strontium silver phosphide (Sr8AgP5) (I-4) by ML-r2SCAN+rVV10 => effective mass of electrons in the (001) plane 3.8 m_e
CuMg2SbS4 (I-42m) by ML-r2SCAN meta-GGA => effective mass of electrons in the (001) plane 0.62 m_e
cesium lanthanum cerium sulfide (Cs3La3CeS8) (R-3m) by ML-r2SCAN+rVV10 => effective mass of electrons in the (001) plane 28.0 m_e
potassium thallium tin fluoride (KTlSnF6) (P312) by ML-r2SCAN meta-GGA => effective mass of electrons in the (001) plane 0.82 m_e